AlGaAs (Al content 75%)–AlAs heterointerface on a (001) GaSb substrate by ML-HSE06 with spin–orbit coupling (remark: this method failed a lab check) => conduction band offset (AlAs relative to Al0.75Ga0.25As) -0.01 eV
CuAu(101) bonded to PbWO4(001) by ML-r2SCAN+rVV10 with HSE06 band edges => electron injection barrier 1.54 eV
HgMgSe (Hg content 68.75%)–AlGaSb (Al content 56.25%) heterointerface on a (110) GaSb substrate by ML-HSE06 with spin–orbit coupling (remark: this method failed a lab check) => valence band offset (Hg0.6875Mg0.3125Se relative to Al0.5625Ga0.4375Sb) -0.98 eV
trigonal CuScS2(11-20)/cubic Si(110) by ML-r2SCAN+rVV10 with HSE06 band edges => valence band offset (CuScS2 relative to Si) -0.59 eV
Ho2NiAs2 in P63/mmc by ML-r2SCAN => ΔEf -1.42 eV atom⁻¹
amorphous Si31Ge17Se27S25 by an ML model of a learned potential => mass density 2.93 g/cm3
Al6PoO12 in C2/m by ML-r2SCAN => average LTC at 300 K excluding isotope scattering, from r2SCAN Boltzmann transport calculations 13.7 W m⁻¹ K⁻¹
Rb2CuAuO4 in P1 by ML-r2SCAN => static dielectric constant ε0 6.45